ML-DFT-HSE06 predicts that NaAsSe2 (Cc) has a predicted band gap with SOC of 1.70 eV.
ML-DFT-r2SCAN predicts that Sc3Hg2Sn (P4/mmm) has a predicted band gap with SOC of 0.00 eV.
ML-DFT-r2SCAN gives VSiAs (C2/m) a predicted band gap with SOC of 0.00 eV.
ML-r2SCANh predicts that KCuFeSe2 (I-4m2) has a predicted band gap with SOC of 1.57 eV.
ML-DFT-HSE06 predicts that C7H8O2S (P21/c) has a predicted band gap with SOC of 4.49 eV.
ML-DFT-HSE06 gives SrHg3Te4 (P3121) a predicted band gap with SOC of 1.10 eV.
ML-DFT-r2SCAN predicts that Ta2Fe5CuRh3 (C2/m) has a predicted band gap with SOC of 0.00 eV.
ML-r2SCAN+U predicts that Ca2NbWO6 (Fm-3m) has a predicted band gap with SOC of 0.73 eV.
ML-DFT-HSE06 predicts that Tl3SnMg2F9 (P-3m1) has a predicted band gap with SOC of 3.88 eV.
ML-DFT-HSE06 gives VNiIrF9 (P-31c) a predicted band gap with SOC of 2.04 eV.
ML-DFT-r2SCAN predicts that Hf3ScIr12 (F-43m) has a predicted band gap with SOC of 0.00 eV.
ML-r2SCANh gives Sr3Ta2O5N2 (Cmc21) a predicted band gap with SOC of 2.39 eV.